Estimated by a model fitted to DFT

cubic diamond (carbon), Ga-Cl pair (Ga_C–Cl_i) by estimated hybrid DFT (HSE06) (remark: shallow levels aren't counted) -> (−2/−1) double acceptor level above the valence band 5.11 eV
C-type yttrium oxide, Mo-Se pair (Mo_Y–Se_O) by estimated hybrid DFT (HSE06) (remark: shallow levels aren't counted) -> (+3/+5) transition level above the valence band 0.48 eV
α-alumina, Sn-C pair (Sn_Al–C_i) by ML-estimated hybrid DFT (HSE06) -> binding energy of the complex for EF = Ev + Eg/2 (positive means attraction) 0.5 eV
3C-gallium phosphide, Ca-Ca pair (Ca_Ga–Ca_Ga) by ML-estimated hybrid DFT (HSE06) -> binding energy of the complex for EF = Ev + Eg/2 (positive means attraction) -0.47 eV
diamond cubic silicon, substitutional As impurity complexed with a vanadium interstitial defect by ML-hybrid DFT (HSE06) -> binding energy of the complex for (As_Si–vanadium_i)^{+1} formed from As_Si^{+1} + vanadium_i^{0} (positive means attraction) 0.16 eV
diamond-cubic Ge in Fd-3m, Bi on Ge's site next to interstitial vanadium (V, which isn't a vacancy) by estimated hybrid DFT (HSE06) -> binding energy of the complex for (Bi_Ge–vanadium_i)^{+1} formed from Bi_Ge^{+1} + vanadium_i^{0} (positive means attraction) 0.23 eV
monoclinic hafnium oxide, Ba-N pair (Ba_Hf–N_i) by ML-hybrid DFT (HSE06) -> binding energy of the complex for n-type limit, EF = Ec (positive means attraction) -0.73 eV
beta-gallium oxide in C2/m, No. 12, Mn-N pair (Mn_Ga–N_O) by estimated hybrid DFT (HSE06) -> binding energy of the complex for (Mn_Ga–N_O)^{-2} formed from Mn_Ga^{-1} + N_O^{-1} (positive means attraction) -0.79 eV
CuAu-I ordered InGaAs2 in P-4m2, Mn on Ga's site next to interstitial F, an ordered alloy by estimated hybrid DFT (HSE06) -> binding energy of the complex for (Mn_Ga–F_i)^{-2} formed from Mn_Ga^{-1} + F_i^{-1} (positive means attraction) -0.14 eV
zinc blende gallium arsenide in F-43m, No. 216, Ga-Mg pair (Ga_As–Mg_Ga) by surrogate hybrid DFT (HSE06) -> binding energy of the complex for (Ga_As–Mg_Ga)^{-1} formed from Ga_As^{0} + Mg_Ga^{-1} (positive means attraction) 0.36 eV
monoclinic ZrO2 in P21/c, Nb on Zr's site next to interstitial Mn by ML-predicted hybrid DFT (HSE06) -> binding energy of the complex for (Nb_Zr–Mn_i)^{+5} formed from Nb_Zr^{+1} + Mn_i^{+4} (positive means attraction) -0.49 eV
rutile tin dioxide in P42/mnm, No. 136, Na-Nb pair (Na_Sn–Nb_Sn) by surrogate hybrid DFT (HSE06) -> binding energy of the complex for (Na_Sn–Nb_Sn)^{-1} formed from Na_Sn^{-2} + Nb_Sn^{+1} (positive means attraction) 1.62 eV